Estimates for ideal, clean interfaces

Within ML-r2SCAN+rVV10, R3m NiS(10-11) covered by Immm Ti₃B₄(001) is found to have a W_sep of 3.4 J/m2.
Within ML-r2SCAN+rVV10, Pnma Pd3B(001) on I4/mmm NbGa3(112) is found to have a W_sep of 3 J/m2.